Neural-network predictions for known or invented materials (not first-principles results).

Within ML-r2SCAN+rVV10, tetragonal In2SiSe (I-42d) (temp. 300 K) is found to have a lattice thermal conductivity without isotope scattering of 7.2 W m-1 K-1.
Within ML-r²SCAN, La6SO12 (R-3) (at 300 K) is found to have a lattice thermal conductivity without isotope scattering of 3.3 W m-1 K-1.
Within ML-r2SCAN+rVV10, HgBe7Te8 (P1) (at 300 K) is found to have a lattice thermal conductivity without isotope scattering of 8.1 W m-1 K-1.
Cd2NbSbO7 (Ima2) (at 300 K) was studied in ML-r²SCAN, where its lattice thermal conductivity without isotope scattering equals 1.88 W m-1 K-1.
Within ML-r²SCAN, orthorhombic Ba2Al2Ir4O13 (P21212) (temp. 300 K) is found to have a lattice thermal conductivity without isotope scattering of 3.7 W m-1 K-1.
Within ML-r²SCAN, triclinic C6H8AgN3O2 (P1) (temp. 300 K) is found to have a lattice thermal conductivity without isotope scattering of 1.17 W m-1 K-1.
monoclinic Ca6Ni5O15 (P21) (temp. 300 K) was studied in ML-r2SCAN+U, where its lattice thermal conductivity without isotope scattering equals 3.18 W m-1 K-1.
monoclinic GdScGeO5 (P21) (temp. 300 K) was studied in ML-r²SCAN, where its lattice thermal conductivity without isotope scattering equals 4.0 W m-1 K-1.
Within ML-r²SCAN, orthorhombic AuScO2 (Pmma) (temperature: 300) is found to have an isotope-pure κph at T = 300 K, averaged over directions (BTE, r2SCAN) of 14.7 W m-1 K-1.
Within ML-r²SCAN, cubic MgZrRhTl (F-43m) is found to have an isotope-pure κph at T = 300 K, averaged over directions (BTE, r2SCAN) of 4.5 W m-1 K-1.
monoclinic LHO (P21) was studied in ML-r²SCAN, where its isotope-pure κph at T = 300 K, averaged over directions (BTE, r2SCAN) equals 1.74 W m-1 K-1.
rhombohedral ZnAcAl3As4Te (R3m) (temperature: 300) was studied in ML-r²SCAN, where its isotope-pure κph at T = 300 K, averaged over directions (BTE, r2SCAN) equals 8.2 W m-1 K-1.
orthorhombic gadolinium calcium oxoborate (Fmm2) was studied in ML-r²SCAN, where its isotope-pure κph at T = 300 K, averaged over directions (BTE, r2SCAN) equals 1.54 W m-1 K-1.
Within ML-r²SCAN, Zn4WO7 (P-1) (temperature: 300) is found to have an isotope-pure κph at T = 300 K, averaged over directions (BTE, r2SCAN) of 2.44 W m-1 K-1.
ThS2 (Pnma) (at 300 K) was studied in ML-r²SCAN, where its lattice thermal conductivity without isotope scattering equals 2.40 W m-1 K-1.
Within ML-r2SCAN+rVV10, triclinic Mg2SiGe2B24C (P1) (temperature: 300) is found to have an isotope-pure κph at T = 300 K, averaged over directions (BTE, r2SCAN) of 13.3 W m-1 K-1.
Within ML-r2SCAN+rVV10, trigonal Ca2TeBr2 (P-3m1) is found to have an isotope-pure κph at T = 300 K, averaged over directions (BTE, r2SCAN) of 2.75 W m-1 K-1.
Pb26HgS27 (Fm-3m) (temperature: 300) was studied in ML-r²SCAN, where its isotope-pure κph at T = 300 K, averaged over directions (BTE, r2SCAN) equals 0.95 W m-1 K-1.
Cu2ZnSnTe2S2 (C2) was studied in ML-r2SCAN+rVV10, where its isotope-pure κph at T = 300 K, averaged over directions (BTE, r2SCAN) equals 6.9 W m-1 K-1.
Within ML-r²SCAN, Tb2Pr2ScGa3O12 (P1) (temperature: 300) is found to have an isotope-pure κph at T = 300 K, averaged over directions (BTE, r2SCAN) of 4.8 W m-1 K-1.
monoclinic Na2AgPS4 (P21) (temp. 300 K) was studied in ML-r²SCAN, where its lattice thermal conductivity without isotope scattering equals 0.48 W m-1 K-1.
tetragonal KPtPS4 (I4/mcm) was studied in ML-r2SCAN+rVV10, where its isotope-pure κph at T = 300 K, averaged over directions (BTE, r2SCAN) equals 1.92 W m-1 K-1.
Within ML-r2SCAN+rVV10, CdSrO3 (R-3) is found to have an isotope-pure κph at T = 300 K, averaged over directions (BTE, r2SCAN) of 3.6 W m-1 K-1.
cubic Cs2LiScF6 (Fm-3m) (temp. 300 K) was studied in ML-r²SCAN, where its lattice thermal conductivity without isotope scattering equals 1.45 W m-1 K-1.